Machine-learning estimates, not calculations

Within ML-r2SCAN+rVV10, the Pt2Ge3(201)/CdUO4(010) interface (remark: this method failed a lab check: work of separation) is found to have a work of separation of 1.04 J/m^2.
Within ML-r2SCAN+rVV10, the NbIr3(110)/monoclinic MoO2(10-1) interface is found to have a work of separation of 2.82 J/m^2.
Within ML-r2SCAN+rVV10, the GeAsSe(001)/LiOH(001) interface is found to have a work of separation of 0.25 J/m^2.
the t-ZrO2(100)/Ca2ZnN2(001) interface was studied in ML-r2SCAN+rVV10, where its work of separation equals 1.95 J/m^2.
the LaPd3(111)/ErSb(100) interface was studied in ML-r2SCAN+rVV10, where its work of separation equals 1.79 J/m^2.
the Ta2C(01-11)/hexagonal Co(10-10) interface was studied in ML-r2SCAN+rVV10, where its work of separation equals 3.95 J/m^2.
Within ML-r2SCAN+rVV10, P63mc CdS(0001)A on R-3m Sr2NI(0001) is found to have a work of separation of 0.75 J/m^2.
Within ML-r2SCAN+rVV10, the Hf5Ge3(10-10)/KLuS2(10-14) interface (remark: this method failed a lab check: work of separation) is found to have a work of separation of 1.26 J/m^2.
P4/mcc NbTe4(100) on P2/c ZnWO4(111) was studied in ML-r2SCAN+rVV10 (remark: this method failed a lab check: work of separation), where its work of separation equals 0.36 J/m^2.
the Pt(100)/hexagonal MoTe2(0001) interface was studied in ML-r2SCAN+rVV10 (remark: this method failed a lab check: work of separation), where its work of separation equals 1.69 J/m^2.
Within ML-r2SCAN+rVV10, the CaAg(001)/SrGa4(112) interface is found to have a work of separation of 1.47 J/m^2.
Within ML-r2SCAN+rVV10, the BaNb4O6(001)/Ca4Bi2O(001) interface (remark: this method failed a lab check: work of separation) is found to have a work of separation of 0.95 J/m^2.